tetragonal HfZr3TaC3N2 in P4/mmm, no. 123
functional: ML-r2SCAN
electrical resistivity at 300 K: 19.6 uOhm cm